Machine-learning estimates, not calculations

I4/mmm TiAl3(112) on Pnma Ca2SiO4(010) | ML-estimated r²SCAN+rVV10 (remark: this method failed a lab check: work of separation) | work of separation: 1.24 J/m²
tetragonal Ta2Ni (110)/hexagonal Y5Ge3 (0001) junction | ML-estimated r²SCAN+rVV10 | work of separation: 3.62 J/m²
cubic ThGe (100)/tetragonal Ba2OTe (001) junction | ML-estimated r²SCAN+rVV10 (remark: this method failed a lab check: work of separation) | work of separation: 0.52 J/m²
cubic NaF (100)/tetragonal Ca4Bi2O (001) junction | ML-estimated r²SCAN+rVV10 | work of separation: 0.6 J/m²
Ca (111)/WSi2 (101) interface | ML-estimated r²SCAN+rVV10 (remark: this method has passed no lab check, and failed one on pairs that react) | work of separation: 2.49 J/m²
tetragonal ZrSiS (001)/tetragonal Mo2B (001) junction | ML-estimated r²SCAN+rVV10 | work of separation: 2.88 J/m²
tetragonal Ta2Se (001)/orthorhombic ZrO2 (100) junction | ML-estimated r²SCAN+rVV10 (remark: this method failed a lab check: work of separation) | work of separation: 0.37 J/m²
cubic CoAl (110)/cubic RaF2 (111) junction | ML-estimated r²SCAN+rVV10 (remark: this method failed a lab check: work of separation) | work of separation: 0.94 J/m²
Cr (110)/Ni2Si (101) interface | ML-estimated r²SCAN+rVV10 (remark: this method has passed no lab check, and failed one on pairs that react) | work of separation: 4.33 J/m²
orthorhombic PtSi (100)/cubic Rb2Te (111) junction | ML-estimated r²SCAN+rVV10 (remark: this method failed a lab check: work of separation) | work of separation: 0.59 J/m²
orthorhombic NiGe (001)/cubic LaTe (100) junction | ML-estimated r²SCAN+rVV10 | work of separation: 1.62 J/m²
orthorhombic NiB (010)/cubic Bi4Ge3O12 (110) junction | ML-estimated r²SCAN+rVV10 (remark: this method failed a lab check: work of separation) | work of separation: 1.12 J/m²
Fm-3m ZrB12(100) on Fm-3m Cu(110) | ML-estimated r²SCAN+rVV10 | work of separation: 3.3 J/m²
cubic TbZn (100)/rhombohedral NaYS2 (0001) junction | ML-estimated r²SCAN+rVV10 (remark: this method failed a lab check: work of separation) | work of separation: 0.86 J/m²
cubic SnF3 (100)/cubic NaF (100) junction | ML-estimated r²SCAN+rVV10 | work of separation: 0.2 J/m²
tetragonal YPO4 (110)/TiO2 (110) (P42/mnm) junction | ML-estimated r²SCAN+rVV10 | work of separation: 0.32 J/m²